## La5InSe8 (I-4, #82)
ML-r²SCAN+rVV10 shifted to the HSE06 gap results
Abbe number: 8

## YNiMn2Ga4 (R-3m, #166)
ML-r²SCAN results
interband contribution to ε_2 at 1.25 eV: 26

## TlSrP3O9 (Pnma, #62)
ML-r²SCAN+U shifted to the HSE06 gap results
real part of the refractive index for E ∥ c at 589 nm: 1.7

## Mg4Ga6B2Te13S3 (P3m1, #156)
ML-r²SCAN+rVV10 and r²SCAN results
hydrostatic piezoelectric strain coefficient (magnitude): 3.2 pC/N